Estimates for ideal, clean interfaces

At the estimated r²SCAN+rVV10 level, tetragonal MoO2(001) covered by Bi2Ir2O7(100) shows a work of separation of 2.18 J/m².
According to estimated r²SCAN+rVV10, Rb2O(110) covered by Ti2N(111) (remark: this method failed a lab check: work of separation) has a work of separation of 1.35 J/m².
According to estimated r²SCAN+rVV10, CaCl2(010) covered by PdCu3(110) (remark: this method failed a lab check: work of separation) has a work of separation of 0.67 J/m².
According to estimated r²SCAN+rVV10, Au(111) covered by Ni3Sn4(100) has a work of separation of 2.47 J/m².